Surrogate-model predictions

Crystal & Space group & System & Functional & Remark & Result \\
\hline
monoclinic hafnium oxide & P2₁/c & pair made of substitutional Nb on the Hf site and substitutional In on the Hf site & estimated HSE06 & shallow levels aren't counted & transition level ε(0/-) measured from the VBM 4.02 eV \\
β-silicon carbide & - & pair made of the H interstitial and substitutional Nb on the C site & ML-estimated HSE06 & shallow levels aren't counted & transition level ε(2+/0) measured from the VBM 1.21 eV \\